Estimated by a model fitted to DFT

Q: What does estimated r2SCAN give for migration of interstitial Nb in Ge (Fd-3m) (diamond-cubic, charge 0)?
A: The kinetic barrier to long-range diffusion is 1.59 eV.

Q: What does ML-predicted r²SCAN give for diffusion of interstitial vanadium in 4H-carborundum (P6<sub>3</sub>mc, #186) (doubly positive)?
A: The migration barrier is 2.87 eV.